Machine-learning estimates, not calculations

A complex of Re substituting for In and Sc in place of one In atom in bixbyite In2O3 was studied in ML-predicted HSE06, where its binding energy (Fermi level at the host's own trapped hole's level) equals -0.09 eV.
Within ML-HSE06, the Al_Hf-Hf_i complex in monoclinic HfO2 (space group P21/c) is found to have a neutral complex dissociation energy of 5.3 eV.
Within estimated HSE06, substitutional Hf on the Zr site and one Sc atom in place of a host Hf atom side by side in HfZrO4 (space group Pc) (an ordered alloy) is found to have a binding energy for all-neutral constituents of 0.04 eV.
Within ML-HSE06, a vacancy of N next to interstitial Na in wurtzite GaN is found to have a binding energy (positive if they attract) (between neutral defects) of 1.23 eV.
Within estimated HSE06, a complex of Sr at a site normally held by Al and the Mn_Al substitutional defect at nearest-neighbour separation in wurtzite AlN is found to have a complex binding energy, Mn_Al(0) + Sr_Al(-1) → Mn_Al–Sr_Al(-1) of 0.43 eV.
Sb on Si's site next to Ti on Si's site in 4H-SiC was studied in ML-predicted HSE06, where its Fermi-level-dependent binding energy at mid-gap equals 0 eV.
Within ML-HSE06, B on Al's site next to a vacancy of Al in θ-Al2O3 (space group C2/m) is found to have a binding energy (positive if they attract) (between neutral defects) of 0.45 eV.
The Hf_Ge-La_Ge pair in quartz-type GeO2 was studied in ML-predicted HSE06, where its energy gain upon Hf_Ge(0) + La_Ge(0) → Hf_Ge–La_Ge(0) equals 0.48 eV.
Within surrogate HSE06, Zr substituting for O beside substitutional Sc on the Zr sublattice in monoclinic ZrO2 (space group P21/c) is found to have an association energy for Sc_Zr(-1) + Zr_O(0) → Sc_Zr–Zr_O(-1) of 0.56 eV.
Within estimated HSE06, substitutional Mg on the Ga site in the first coordination shell of K on the Ga sublattice in monoclinic Ga2O3 is found to have a binding energy at E_F = the conduction band's bottom of -0.72 eV.
A nearest-neighbor pair of a gallium vacancy and substitutional niobium on the gallium sublattice in crystalline InGaZnO4, with Ga and Zn ordered in rows was studied in ML-HSE06, where its binding energy of the neutral pair equals 4.93 eV.